ML estimates for possibly hypothetical materials.

[ML-r²SCAN with HSE06 band edges] KZnP in P4/nmm, zinc antisite on the phosphorus site (Zn_P) (remark: further charges may be stable): (1+/0) thermodynamic transition level above the valence band edge = 0.65 eV
[ML-HSE06] AgCuZnSnTe₄ in I-4, zinc-site iron (Fe_Zn) (remark: further charges may be stable): (1+/0) thermodynamic transition level above the valence band edge = 0.01 eV
[ML-r²SCAN with HSE06 band edges] ordered ZnSe₀.₈S₀.₂ in R3m, zinc-site thulium (Tm_Zn) (remark: further charges may be stable; 4f levels left out): (1+/0) thermodynamic transition level above the valence band edge = 2.43 eV
[ML-r²SCAN with HSE06 band edges] CaMg₃SiN₄ in I4₁/a, nitrogen-site osmium (Os_N) (remark: further charges may be stable): (1+/0) thermodynamic transition level above the valence band edge = 1.79 eV
[ML-r²SCAN+rVV10 with HSE06 band edges] Zn4TeSe3 in R3m, Er on Zn's site (remark: further charges may be stable; 4f levels left out): (1+/0) thermodynamic transition level above the valence band edge = 1.45 eV
[ML-r²SCAN with HSE06 band edges] PtN2 in Pa-3, O on N's site (remark: further charges may be stable): (1+/0) thermodynamic transition level above the valence band edge = 1.61 eV
[ML-r²SCAN with HSE06 band edges] MgSiO3 in R-3, Pt on Mg's site (remark: further charges may be stable): (1+/0) thermodynamic transition level above the valence band edge = 3.44 eV
[ML-r²SCAN+rVV10 with HSE06 band edges] MgGaCrS4 in Imma, interstitial Ga (remark: further charges may be stable): (1+/0) thermodynamic transition level above the valence band edge = 2.15 eV
[ML-r²SCAN with HSE06 band edges] SiS2 in I-42d, P on Si's site (remark: further charges may be stable): (1+/0) thermodynamic transition level above the valence band edge = 2.73 eV
[ML-r²SCAN+rVV10 with HSE06 band edges] BaAl₅Ag₃Ge₃Te₁₆ in P-1, aluminum-site silicon (Si_Al) (remark: further charges may be stable): (1+/0) thermodynamic transition level above the valence band edge = 1.02 eV
[ML-HSE06] LiBSe₂ in I-42d, selenium antisite on the boron site (Se_B) (remark: further charges may be stable): (1+/0) thermodynamic transition level above the valence band edge = 1.01 eV
[ML-HSE06] ordered CdTe₀.₂₅Se₀.₇₅ in P-43m, cadmium-site indium (In_Cd) (remark: further charges may be stable): (1+/0) thermodynamic transition level above the valence band edge = 1.40 eV
[ML-DD-RSH-CAM] silicon diselenide in P2₁/c, silicon-site phosphorus (P_Si) (remark: further charges may be stable): (1+/0) thermodynamic transition level above the valence band edge = 2.19 eV
[ML-HSE06] scandia in C2/m, vacant scandium site (Va_Sc) (remark: further charges may be stable): (1+/0) thermodynamic transition level above the valence band edge = 0.91 eV
[ML-HSE06] SrO in P63/mmc, Y on Sr's site (remark: further charges may be stable): (1+/0) thermodynamic transition level above the valence band edge = 4.61 eV
[ML-r²SCAN with HSE06 band edges] ordered BeGeAs₀.₅P₁.₅ in C2, phosphorus-site selenium (Se_P) (remark: further charges may be stable): (1+/0) thermodynamic transition level above the valence band edge = 1.37 eV
[ML-r²SCAN with HSE06 band edges] InAl₂As₃ in P-4m2, indium antisite on the aluminum site (In_Al) (remark: further charges may be stable): (1+/0) thermodynamic transition level above the valence band edge = 0.01 eV
[ML-r²SCAN with HSE06 band edges] BaMgSbF in P4/nmm, vacant antimony site (Va_Sb) (remark: further charges may be stable): (1+/0) thermodynamic transition level above the valence band edge = 1.54 eV
[ML-DD-RSH-CAM] magnesium metavanadate in C2/m, vanadium antisite on the magnesium site (remark: further charges may be stable): (1+/0) thermodynamic transition level above the valence band edge = 3.23 eV
[ML-r²SCAN with HSE06 band edges] TlNb₃O₈ in P321, oxygen self-interstitial (Oᵢ) (remark: further charges may be stable): (1+/0) thermodynamic transition level above the valence band edge = 1.12 eV
[ML-r²SCAN+rVV10 with HSE06 band edges] BiI3 in P-31m, O on Bi's site (remark: further charges may be stable): (1+/0) thermodynamic transition level above the valence band edge = 0.80 eV
[ML-DD-RSH-CAM] Li₂SiAs₂ in Ibam, silicon antisite on the arsenic site (Si_As) (remark: further charges may be stable): (1+/0) thermodynamic transition level above the valence band edge = 0.30 eV
[ML-DD-RSH-CAM] 2H epsilon-gallium(II) selenide, selenium-site bromine (Br_Se) (remark: further charges may be stable): (1+/0) thermodynamic transition level above the valence band edge = 1.57 eV
[ML-r²SCAN+rVV10 with HSE06 band edges] Ca₂AuSb in Fm-3m, antimony-site tellurium (Te_Sb) (remark: further charges may be stable): (1+/0) thermodynamic transition level above the valence band edge = 0.31 eV